formula, space group, case, theory, remark, result
InCuO3, P2_1/m, -, "ML-r²SCAN, quasi-harmonic to first order", -, mean linear thermal expansion coefficient at 300 K from r2SCAN 7 10⁻⁶/K
In20Ni11Ho4(11-2) surface, C2/m, -, an ML model of the study of adsorption in HSE06 (starting from r²SCAN's structures), -, Ead of H using HSE06 -0.7 eV
MgB2(10−11)–Ru(0001) interface, -, -, ML-r²SCAN+rVV10, this method failed a lab check, reversible work per unit area to separate the interface into two free surfaces 3.9 J/m²
AlInZnO4, Cmcm, Sn_In center, ML-DD-RSH-CAM, further charges may be stable, (+1/0) CTL above the VBM 4.8 eV
BaInGe, P63/mmc, -, ML-r²SCAN, -, plasma frequency 2.7 eV
Ti4Zr5Sc5, P-3m1, "neutral V_Ti center, Ti-rich conditions", ML-PBEsol, -, formation energy 1.7 eV
melt-quenched amorphous Si0.62La0.38O1.272N0.359, -, -, an ML model of a learned potential, -, mass density (ρ) 4.3 g/cm3
AsO2, R3m, -, ML-r²SCAN, -, modulus of rigidity (G) 25 GPa
potassium monofluorophosphate (K2PO3F), P-1, -, ML-r²SCAN, -, εs 5.8
ML WSe2–Ba0.8La0.2O1.1 interface, -, -, ML-r²SCAN with hybrid band edges, a learned potential made the glass; this method failed a lab check, CBM of Ba0.8La0.2O1.1 relative to WSe2 2.4 eV
amorphous Sb43Sn4Se53, -, -, ML-r²SCAN with HSE06's shift, a learned potential made the glass; this method failed a lab check, estimated Tauc gap 1.0 eV
Zn2Hg5Mg2S9, C2, -, ML-r²SCAN+rVV10, -, formation enthalpy -0.7 eV per atom
NbMgLaSrO6, I-4, -, ML-r²SCAN, -, conduction-band effective mass 2.2 m₀
plutonium dioxide (PuO2), Fm-3m, -, ML-r²SCAN+U, -, modulus of rigidity (G) 83 GPa
RuMo2V3, P1, -, ML-r²SCAN, -, formation enthalpy -0.2 eV per atom
Zn2SrO3, Immm, N_O center, ML-HSE06, further charges may be stable, (0/−1) CTL above the VBM 1.1 eV
C2/m MnPS3(001) deposited on P-3m1 SnSe2(0001), -, -, ML-r²SCAN+rVV10 with HSE06 band edges, -, VBM of MnPS3 relative to SnSe2 -0.4 eV
ML PtTe2 contacted by Ti2CCl2, -, -, ML-r²SCAN+rVV10, -, unrelaxed W_sep 0.2 J/m²
C4H20N18O2, P-1, Mg_H center, ML-r²SCAN with HSE06 band edges, further charges may be stable, (0/−1) CTL above the VBM 3.8 eV
Al2MgZn2Si3O12(100) surface, P-1, from the bulk band edges, ML-r²SCAN, -, ionization potential 8.0 eV
melt-quenched amorphous Si38B37C25 (2.112 g/cm3), -, -, ML-r²SCAN+rVV10, a learned potential made the glass, ΔEf 0.4 eV per atom
interface between largely disordered Sc3Ni and ZrO2, -, -, ML-r²SCAN, a learned potential made the glass; this method failed a lab check, EWF 3.5 eV
Ca2Sr4Ba9, P-3m1, -, ML-r²SCAN, -, plasma frequency 1.3 eV
NaCeTeMoO6, R3m, -, ML-r²SCAN+U, -, conduction-band effective mass 3 m₀